Surrogate-model predictions

[estimated r2SCAN+rVV10] cubic BaF2(110) covered by hcp Er(10-11) (remark: this method failed a lab check: work of separation): work of separation = 0.9 J/m²
[estimated r2SCAN+rVV10] Co(0001) bonded to Ti-ended Mn5Si3-type Ti5Si3(10−11) (remark: this method has passed no lab check, and failed one on pairs that react): work of separation = 4.1 J/m²
[estimated r2SCAN+rVV10] orthorhombic PtF4(010) covered by orthorhombic PbO(100): work of separation = 0.7 J/m²
[estimated r2SCAN+rVV10] chalcopyrite MgGeP2(110) covered by tetragonal K2MgH4(001): work of separation = 0.5 J/m²
[estimated r2SCAN+rVV10] orthorhombic Sr2PdO3(101) covered by tetragonal NbAs(103) (remark: this method failed a lab check: work of separation): work of separation = 0.8 J/m²
[estimated r2SCAN+rVV10] Pbca ZnAs(010) on Fm-3m SrO(100): work of separation = 0.7 J/m²
[estimated r2SCAN+rVV10] monoclinic SrNb2O6(010) covered by pyrochlore La2Zr2O7(110): work of separation = 1.4 J/m²
[estimated r2SCAN+rVV10] hexagonal BaAgP(10-10) covered by monoclinic B4C(010): work of separation = 1.6 J/m²
[estimated r2SCAN+rVV10] CoAl(110) bonded to fluorite-type NiSi2(110) (remark: this method has passed no lab check, and failed one on pairs that react): work of separation = 3.6 J/m²
[estimated r2SCAN+rVV10] R-3m Bi2Se3(0001) on Pnnm FeP2(001): work of separation = 0.8 J/m²
[estimated r2SCAN+rVV10] Pm-3m Fe4N(110) on P42/mnm Bi2MgO6(101) (remark: this method failed a lab check: work of separation): work of separation = 5 J/m²
[estimated r2SCAN+rVV10] trigonal La2O2S(0001) covered by hexagonal MnAs(10-11) (remark: this method failed a lab check: work of separation): work of separation = 1 J/m²